Estimated by a model fitted to DFT

When carbon-vacancy-assisted migration of carbon-site lutetium in 4H-SiC (+3 charge state) is calculated with surrogate DFT-r2SCAN, the migration barrier is 5.2 eV.
We ran surrogate DFT-HSE06 on a carbon–lithium defect pair (C$_\text{O}$–Li$_\text{Hf}$) in ferroelectric orthorhombic HfO$_{2}$ (remark: shallow levels aren't counted) and found that its (3+/+) charge transition level above the VBM is 2.77 eV.
We ran ML-DFT-HSE06 on a sulfur–silicon defect pair (S$_\text{O}$–Si$_\text{Al}$) in sapphire (Al$_{2}$O$_{3}$) and found that its binding energy of the complex (> 0 is attractive) for S$_\text{O}^{0}$ + Si$_\text{Al}^{+}$ → (S$_\text{O}$-Si$_\text{Al}$)$^{+}$ is 0.29 eV.